V6GaAl2 (P-1) / ML-r2SCAN / absorption cross section per unit volume of a small sphere in water from 400 to 700 nm 10.8 μm²/μm³
Er1 Ir1 Os1 (No. 74) / ML-r2SCAN / reflectance dip wavelength 576 nm